Estimates, from a fitted model

For each compound: ML-estimated bandgap [eV]; ML-estimated bulk modulus K [gigapascals]; ML-estimated static relative permittivity
Ga2S2.4Te0.6, 2.64 39.8 9
Ag3SBr0.3I0.7, 1.01 44.1 15
Ba2O18Se3V4, 2.42 44.9 15
SnH5CI1.97Br1.03N2, 1.82 10.2 7.1
Ba2As1.73Bi0.27Se5, 1.34 29.8 22
sodium gallium bismuth oxide (NaGa2BiO5), 3.21 76 17
As19Pd4S4, 0.78 54 19
CuIn1.9Ga0.1AsSe2 [I-4m2], 0.78 57 13
iron indium copper oxide (FeInCuO4), 1.85 162 15
BiGdO8P2 [I41/amd], 5.23 103 16
calcium barium hydride (Ca0.1Ba0.9H2), 3.47 31.4 11
C2N2NiO2, 3.43 37.9 5.2
zinc yttrium oxide (Zn0.92Y0.08O), 3.22 137 9
Al0.73Te0.27S3, 2.34 17.0 8
Ge0.4Sn0.6S, 1.32 38.4 25
RbZn(CO2)3, 4.26 48.3 6.2
Na2Y0.6Mg4B3.4O11, 5.77 100 9
YbEu2Bi2, 0.41 37.1 17
FeBiSe2.88S0.12O9, 2.53 46.5 15
cobalt cadmium oxide (Co0.02Cd0.98O), 2.47 149 19
BaCs2GeS4, 3.68 23.1 9
CaGe3HO9Sc, 5.15 105 11
Sc0.29AgSb0.71P2S6, 1.94 26.2 15
CrSPd0.02Br0.98, 1.43 17.5 9